Task: estimate the ML-r2SCANh result for CsRbTb₂O₄ [R3̄m].
Answer: electronic dielectric constant 3.5

Task: estimate the ML-r2SCAN+rVV10 and HSE06 result for C4H10Cl2FeB2 [C2/c].
Answer: electronic dielectric constant 2.7

Task: estimate the ML-DFT (r2SCAN) result for ScAsSe₃ [R3m].
Answer: clamped-ion permittivity ε_∞ computed with the r2SCAN functional 14

Task: estimate the ML-DFT (r2SCAN) result for LaZr₂TaMo₆O₂₀ [P3̄m1].
Answer: electronic dielectric constant 6.7

Task: estimate the ML-DFT (r2SCAN) result for Sr₂ZnIrO₆ [I4/m].
Answer: clamped-ion permittivity ε_∞ computed with the r2SCAN functional 6.8

Q: What does ML-hybrid DFT (HSE06) give for BaWF₇ [Pma2]?
A: The electronic dielectric constant is 2.4.

Task: estimate the ML-hybrid DFT (HSE06) result for Mg₂CoReO₆ [P2₁/c].
Answer: electronic dielectric constant 5.7

Q: What does ML-hybrid DFT (HSE06) give for Mg₂CO₄ [Fd3̄m]?
A: The electronic dielectric constant is 2.7.

Q: What does ML-DFT (r2SCAN) give for Sr₃TaF₁₁ [Cmcm]?
A: The electronic dielectric constant is 2.3.

Task: estimate the ML-hybrid DFT (HSE06) result for Mn₅Si₃Ge₄O₂₂ [P1̄].
Answer: electronic dielectric constant 3.7

Task: estimate the ML-DFT (r2SCAN) result for SrZnGa₂S₅ [Cm].
Answer: clamped-ion permittivity ε_∞ computed with the r2SCAN functional 5.1

Task: estimate the ML-r2SCAN and r2SCAN+rVV10 result for Rb₅Nb₂O₄Br₉ [P1̄].
Answer: electronic dielectric constant 3.0

Q: What does ML-DFT (r2SCAN) give for Hf3Ti2Zn2O12 [Cmm2]?
A: The clamped-ion permittivity ε_∞ computed with the r2SCAN functional is 5.0.

Q: What does ML-r2SCAN+U and HSE06 give for Ag₃Ni(CO₃)(MoO₄) [P2₁/m]?
A: The electronic dielectric constant is 4.5.

Task: estimate the ML-r2SCANh result for Ca₃GeO [Pm3̄m].
Answer: electronic dielectric constant 13

Task: estimate the ML-hybrid DFT (HSE06) result for AgNiF₆ [R3̄].
Answer: electronic dielectric constant 5.1